Estimated by a model fitted to DFT

* zircon-type HfSiO4, P–B complex (P_O–B_Hf): ML-estimated HSE06 hybrid DFT (remark: shallow levels aren't counted) transition level above valence band (+6/+4) 0.82 eV
* wurtzite AlN, Na–B complex (Na_i–B_Al): ML-predicted HSE06 hybrid DFT (remark: shallow levels aren't counted) transition level above valence band (+1/-1) 5.2 eV